ML estimates for materials that may not exist (not calculations).

1. Nb3Sn2O9 (110) surface (space group #197): ML-r2SCAN meta-GGA electron work function 4.27 eV
2. orthorhombic GeS(100) with a tetragonal NbAs(001) overlayer: ML-r²SCAN+rVV10 (remark: this method failed a lab check) work of separation (WoS) 2.65 J/m²
3. cubic HfO2(110)/cubic GaAs(110) interface: ML-r²SCAN+rVV10 with HSE06 band edges E_v(HfO2) - E_v(GaAs) -3.25 eV
4. NiFeMn2Sb2 (space group #26): ML-r2SCAN meta-GGA ΔE_f -0.13 eV per atom